ML estimates for known or invented materials:

Crystal, Functional, Unrelaxed W_sep [J/m^2]
Zn(10-10)/1L-SnS contact, ML-r2SCAN+rVV10, 0.5